Values estimated by a neural network (not simulated directly).

- amorphous Al70Ca16Mg9Te5 oxide: ML-r²SCAN (remark: a learned potential made the glass) estimated E$_{gap}$ (incl. tail states) 3.7 eV